compound	space group	case	method	result
MgV₂Ge₄	I4/mmm	-	ML-DFT-r2SCAN	zero-point energy 35 meV/atom
DyMgSn	I4/mmm	-	ML-DFT-r2SCAN	interband part of Im ε(ω) at a photon energy of 0.5 eV 30
Y₄MgGa₃	P31m	-	ML-DFT-r2SCAN	imaginary dielectric function ε2(633 nm) 20
Fe₆Ir₇Ge	R3̄	-	ML-DFT-r2SCAN	energy change from FM to the most stable non-FM ordering -102 meV per magnetic atom
Os₂TiS₃	P2₁/m	-	ML-r²SCAN+rVV10	D(EF) 0.32 per eV per atom
FeTaF₆	P6₃mc	-	ML-r²SCAN+U	ΔE to next VB (same spin) 0.01 eV
K₃AgF₄	Pmn2₁	-	ML-r²SCAN shifted to the HSE06 gap	birefringence in the long-wavelength limit 0.008
Rb₂PdBr₄	P4/mmm	-	ML-r²SCAN+rVV10	vibrational Helmholtz free energy at 200 K -24 meV/atom
Cs₃Ge₂	C2/c	-	ML-HSEsol	ρ 4.1 g cm⁻³
SrFe2V2O8	P21	-	ML-r²SCAN+U and HSE06	ionic contribution to the dielectric constant 9
SrAuBi	P6̄m2	-	ML-DFT-r2SCAN	elastic constant C33 48 GPa
FrCdCu₂P₁₀	P1̄	-	ML-r²SCAN+rVV10 shifted to the HSE06 gap	E_onset (direct absorption, α = 1/μm) 1.7 eV
SrLa₂Rh	R3̄m	-	ML-DFT-r2SCAN	interband part of Im ε(ω) at a photon energy of 1.25 eV 23
Mg₈AgAs₂	Immm	-	ML-DFT-r2SCAN	dip position in the reflection spectrum 602 nm
CaMgSbF	P4/nmm	-	ML-DFT-r2SCAN	largest gap in the phonon spectrum 0 cm-1
Zr₂GeAl₅B₂	P4/mbm	-	ML-DFT-r2SCAN	interband part of Im ε(ω) at a photon energy of 1.25 eV 32
MnGaSe₃	Cmc2₁	-	ML-r²SCAN+rVV10	d ln μ/d ln V of the magnetic moment μ 0.3
Pr₂Rh₂In₃	C2/m	-	ML-DFT-r2SCAN	reflectivity at 550 nm 50 %
Ra₅Mo₂O₁₀	P4̄c2	-	ML-r²SCAN+U and PBEsol+U	ionic contribution to the dielectric constant 21
PrOBr (001) grown on LiRhO₂ (101̄4)	-	-	ML-r²SCAN+rVV10	potential step due to the interface dipole -0.2 eV
La₂Au₃ZnAl₄	Pmm2	-	ML-DFT-r2SCAN	Debye sound velocity vD 2.6 km/s
ZnGa₈V₇O₂₄	P3̄m1	at 300 K	ML-r²SCAN+U	c-axis lattice thermal conductivity 8 W/mK
Ti₂Ni₂Cu₂PdGa	P4̄m2	-	ML-DFT-r2SCAN	interband part of Im ε(ω) at a photon energy of 1.5 eV 20
TaFeRhAl	I4̄m2	-	ML-DFT-r2SCAN	Debye sound velocity vD 3.4 km/s